compound	symmetry	method	valence-band hole effective mass [m_e]
VTi<sub>2</sub>CrO<sub>5</sub>N	P1	ML-r2SCAN	9
Cd<sub>2</sub>MnHf<sub>3</sub>Br<sub>18</sub>	P-31c	ML-r²SCAN+U	9
Mg<sub>2</sub>O<sub>3</sub>H<sub>2</sub>	P-3m1	ML-r²SCAN+rVV10	2.9
CaBaPoO	P6<sub>3</sub>mc	ML-r²SCAN+rVV10	0.7
CaMnTi2O6	P6322	ML-r²SCAN+U	12
SrNiSe2	P-421m	ML-r²SCAN+U	1.6
ZnTeO<sub>4</sub>	P2/c	ML-r²SCAN+U	2.8
C<sub>12</sub>H<sub>16</sub>N<sub>2</sub>OS	P-1	ML-r²SCAN+rVV10	10